Estimates, from a fitted model

# ML-estimated highest phonon frequency [THz]; ML-estimated room-temperature thermal conductivity [W/(m K)]; ML-estimated average volume per atom [Å^3]; ML-estimated point of fusion [kelvins]
Li₂Dy₂Ti₃O₁₀ 25, 1.99, 11.18, 1800
rhombohedral EuFe₃(BO₃)₄ (R32, No. 155) 39, 6.0, 9.88, 1500
Yb₃FeSb₃PdO₁₄ 24, 3.25, 12.21, 1700
CsZr₂InSe₆ 8.2, 0.82, 30.3, 1400
CaIr₀.₂₂Rh₀.₇₈O₃ 20, 3.13, 11.30, 1600
Zn₄O₁₁ 30, 3.32, 11.31, 870
LaScSeO₆ 24, 3.65, 13.19, 1800
NiTlN2 25, 12.6, 14.36, 1000